Machine-learning estimates, not calculations

According to ML-estimated DFT (r2SCAN), migration of the Hf interstitial in bixbyite yttria (q = +2) has a migration barrier of 2.12 eV.
At the surrogate hybrid DFT (HSE06) level, the C–Fe complex (C_i–Fe_Zr) in zirconium silicate (space group I4_1/amd) (remark: shallow levels aren't counted) shows a (1-/2-) thermodynamic transition level above the valence band edge of 4.54 eV.